Estimates, from a fitted model

For each compound: ML-estimated temperature of fusion [kelvins]; ML-estimated modulus of rigidity [GPa]; ML-estimated bulk modulus [GPa]
AsPbO3 is 1021, 25.2, 54
KDyO2 is 2223, 55, 90
Ru$_8$Sn$_9$La$_{26}$ is 1246, 21.3, 48
NbSe$_{1.77}$S$_{0.23}$ is 1511, 28.1, 51
Nb9PtAu6 is 1747, 70, 200
ZrIn3 is 1460, 52, 79
AlCo$_2$Gd$_6$ is 1102, 23.9, 48
Y$_2$Si is 2063, 44.2, 69
MnSCl$_2$O$_{10}$ is 429, 10.8, 20
Pm-3m RbGe3 is 755, 18.1, 31
Ni$_8$Ca$_3$K is 1295, 39.5, 90
B$_2$Ta$_5$ is 2938, 169, 260
AsCl$_3$O is 288, 5.7, 9
MnGd is 1333, 30.0, 50
Cr4P3 is 1589, 95, 130
Rb3BBr6 is 630, 5.0, 12
Gd3HgI11 is 822, 8.1, 15
CdAgCl$_3$ is 657, 9.3, 29
In3Rh2Au3 is 1125, 38.7, 130
YRbF$_4$ is 1242, 22.7, 48
KCl$_{0.7}$Br$_{0.3}$ is 990, 8.9, 18
TiI4O12 is 776, 25.6, 39
Rb0.5Tl1.5SnF6 is 755, 12.0, 27
CuSiCl6 is 413, 6.4, 11
Re$_3$HoBr$_3$Cl$_{12}$ is 615, 7.2, 14
PtAuYb (P$\bar{6}$2m, no. 189) is 1678, 37.1, 130
Ti$_4$N$_3$ is 2609, 140, 240
Ir$_{0.52}$Sn$_{0.48}$O$_2$ (P4$_2$/mnm, no. 136) is 1752, 91, 250
MgSi (Cmcm, no. 63) is 1164, 39.2, 62
Br$_5$CdK$_3$ is 803, 7.6, 15
EuN2O4 is 750, 17.6, 44
GaSn is 395, 25.7, 51